Estimates for ideal, clean interfaces

ML-r2SCAN+rVV10 gives tetragonal Nb3Si2(100) grown on β-WP2(021) a work of separation of 3.48 J/m².
ML-r2SCAN+rVV10 predicts that cubic TbHg(110) grown on tetragonal Cu2HgSiTe4(110) (remark: this method failed a lab check: work of separation) has a work of separation of 1.77 J/m².
ML-r2SCAN+rVV10 gives hexagonal SrAg5(0001) grown on rhombohedral As(0001) a work of separation of 0.97 J/m².
ML-r2SCAN+rVV10 gives cubic PtAl(110) grown on tetragonal Sr2TiO4(110) (remark: this method failed a lab check: work of separation) a work of separation of 1.62 J/m².